ML-r2SCAN+rVV10 with HSE06 band edges predicts that a NiSi2(111) [Fm-3m]/SrZnF4(001) [I41/a] Schottky contact (remark: this method failed a lab check) has an n-type Schottky barrier height of 1.4 eV.
ML-r2SCAN+rVV10 with HSE06 band edges predicts that an In(001) [I4/mmm]/AgI(110) [F-43m] Schottky contact, lattice match 3 (remark: this method failed a lab check) has an n-type Schottky barrier height of 1.1 eV.